ML estimates for materials that may not exist (not first-principles results)

HfRuInCu [Pmmm, #47] by ML-r²SCAN -> interband ε2 at 1 eV 23.7
WNi12Sn3 [P4/mmm, #123] by ML-r²SCAN -> interband ε2 at 1 eV 62